Surrogate-model predictions

{"formula": "cubic ZrMo₂(111)/tetragonal BaHBr(001)", "xc": "ML-predicted r2SCAN+rVV10", "remark": "this method failed a lab check: work of separation", "work of separation [J/m²]": 0.8}
{"formula": "W(111) (Im-3m)/orthorhombic Sr₃P₄(010)", "xc": "ML-predicted r2SCAN+rVV10", "remark": "this method failed a lab check: work of separation", "work of separation [J/m²]": 2.2}
{"formula": "trigonal Ti₆O(0001)/cubic ErMg(100)", "xc": "ML-predicted r2SCAN+rVV10", "work of separation [J/m²]": 2.9}
{"formula": "orthorhombic BaZnOS(110)/monoclinic TaON(11-1)", "xc": "ML-predicted r2SCAN+rVV10", "work of separation [J/m²]": 1.5}
{"formula": "cubic TiRu(100)/tetragonal HfO₂(001)", "xc": "ML-predicted r2SCAN+rVV10", "remark": "this method failed a lab check: work of separation", "work of separation [J/m²]": 2.4}
{"formula": "cubic GaN(111)B/rhombohedral B₆As(0001)", "xc": "ML-predicted r2SCAN+rVV10", "work of separation [J/m²]": 5.3}
{"formula": "cubic PbS(110)/orthorhombic SrHfO₃(001)", "xc": "ML-predicted r2SCAN+rVV10", "work of separation [J/m²]": 1.1}
{"formula": "cubic Pb(100)/orthorhombic SrSn(001)", "xc": "ML-predicted r2SCAN+rVV10", "work of separation [J/m²]": 1}
{"formula": "trigonal IrGe₄(10-10)/rhombohedral LaCuO₂(01-12)", "xc": "ML-predicted r2SCAN+rVV10", "remark": "this method failed a lab check: work of separation", "work of separation [J/m²]": 1.1}
{"formula": "hexagonal Mg(0001)/cubic ThTe(111)", "xc": "ML-predicted r2SCAN+rVV10", "work of separation [J/m²]": 1.5}
{"formula": "cubic Sr₃BiN(110)/orthorhombic ZnAs(100)", "xc": "ML-predicted r2SCAN+rVV10", "work of separation [J/m²]": 1}
{"formula": "orthorhombic Co₂Si(100)/rhombohedral Pd₂₀Te₇(11-20)", "xc": "ML-predicted r2SCAN+rVV10", "work of separation [J/m²]": 3.2}